According to ML-r²SCAN, PdCd in Pmma has a formation enthalpy of -0.42 eV/atom.
At the ML-HSEsol level, In8AlSn7Ge16 in I-4 shows a formation enthalpy of 0.05 eV/atom.
At the ML-r²SCAN level, Na4YAs3Se8 in R-3m shows a formation enthalpy of -0.93 eV/atom.
According to ML-HSE06, CdHf(BO3)2 in R-3 has a formation enthalpy of -2.62 eV/atom.